Machine-learning estimates, not calculations

1. monoclinic ZrO2 [P21/c], Co_i-Cl_O complex: ML-predicted HSE binding energy (positive if they attract) (between neutral defects) 0.55 eV
2. 2H-MoS2 [P63/mmc], Cu on Mo's site next to a vacancy of Mo: ML-estimated HSE binding energy (positive if they attract) (Cu_Mo(-1) + v_Mo(-1) → Cu_Mo–v_Mo(-2)) 1.27 eV
3. cubic GaAs, W_Ga-Se_As complex: ML-HSE binding energy (positive if they attract) (Se_As(+1) + W_Ga(0) → Se_As–W_Ga(+1)) 0.33 eV
4. 4H-SiC, Li_i-P_Si complex: ML-predicted HSE binding energy (positive if they attract) (between neutral defects) 1.04 eV
5. HfO2 [Pca21], Ca on Hf's site next to Ti on Hf's site: surrogate HSE binding energy (positive if they attract) (between neutral defects) 0.54 eV
6. α-quartz GeO2, N_i-Te_O complex: surrogate HSE binding energy (positive if they attract) (Fermi level at mid-gap) 1.4 eV
7. zinc-blende AlAs [F-43m], F on As's site next to P on Al's site: estimated HSE binding energy (positive if they attract) (Fermi level at the valence band's top) -0.73 eV
8. cubic In2O3, Ni_i-V_In complex: ML-predicted HSE binding energy (positive if they attract) (v_In(-3) + Ni_i(+2) → v_In–Ni_i(-1)) 4.44 eV
9. beta-Si3N4 [P63/m], Ta on Si's site next to interstitial Be: surrogate HSE binding energy (positive if they attract) (Ta_Si(+1) + Be_i(+2) → Ta_Si–Be_i(+3)) -0.96 eV
10. MgO [Fm-3m], C on Mg's site next to Sc on Mg's site: ML-HSE binding energy (positive if they attract) (C_Mg(-1) + Sc_Mg(+1) → C_Mg–Sc_Mg(0)) 1.08 eV
11. wurtzite GaN [P63mc], vacancy of N next to interstitial Li: ML-predicted HSE binding energy (positive if they attract) (between neutral defects) 1.3 eV
12. alpha-quartz SiO2 [P3221], Ge on Si's site next to interstitial Cu: ML-predicted HSE binding energy (positive if they attract) (Ge_Si(0) + Cu_i(-1) → Ge_Si–Cu_i(-1)) 1.75 eV
13. C [Fd-3m], Zn_C-Ge_C complex: ML-predicted HSE binding energy (positive if they attract) (Ge_C(0) + Zn_C(-1) → Ge_C–Zn_C(-1)) -0.23 eV
14. cassiterite (SnO2), S_O-Ca_Sn complex: ML-HSE binding energy (positive if they attract) (Ca_Sn(-2) + S_O(0) → Ca_Sn–S_O(-2)) 0.34 eV
15. Si2N2O [Cmc21], Te on O's site next to a vacancy of Si: ML-estimated HSE binding energy (positive if they attract) (Te_O(+1) + v_Si(0) → Te_O–v_Si(+1)) 7.39 eV
16. cubic BN, Cu on B's site next to Zr on B's site: ML-HSE binding energy (positive if they attract) (Fermi level at the conduction band's bottom) 0.22 eV